Estimates from a network trained on simulations for known or invented materials (not simulated directly)

Task: estimate the ML-r2SCAN with HSE06 band edges result for ZrNi3 on 3C-SiC(100) (remark: this method failed a lab check).
Answer: Schottky barrier to the conduction band 0.61 eV

Q: What does ML-r2SCAN with HSE06 band edges give for MoRh3 on GaAs(100) (remark: this method failed a lab check)?
A: The Schottky barrier to the conduction band is 0.69 eV.